# Neural-network predictions (not simulated directly)

| Crystal | Symmetry | Case | Method | Remark | Result |
|---|---|---|---|---|---|
| I4/mmm K2MgH4(001) on P63/mmc CuScO2(11-20) | - | - | ML-r²SCAN+rVV10 | this method failed a lab check | W$_{sep}$ 0.87 J/m² |
| Ta6Nb3Te2S3 | P21/m | (001) surface | ML-r²SCAN+rVV10 | - | work function φ 3.82 eV |
| Li$_{2}$MnF$_{5}$ | P2$_{1}$/c, no. 14 | - | ML-r²SCAN+U and HSE06 | - | static k value 7.1 |
| Tl2MgSiO4 | Pc | (010) surface | ML-r2SCAN | - | valence band maximum below the vacuum level 5.36 eV |
| Cu(111) on NaTaO3(120) (orthorhombic perovskite structure) | - | - | ML-r²SCAN+rVV10 with HSE06 band edges | - | n-type Schottky barrier height 0.17 eV |
| VCoSi/Si (110) Schottky contact | - | - | ML-r2SCAN | - | interfacial energy 1.51 J/m² |
| PbSe (110) [Fm$\bar{3}$m]/ZnCN$_{2}$ (110) [I$\bar{4}$2d] junction | - | - | ML-r²SCAN+rVV10 with HSE06 band edges | - | valence band offset ΔE$_{v}$ (positive if lower in the substrate) 1.89 eV |
| K$_{2}$GeCl$_{4}$ | Pbam, no. 55 | - | ML-HSE06 | - | predicted band gap 4.03 eV |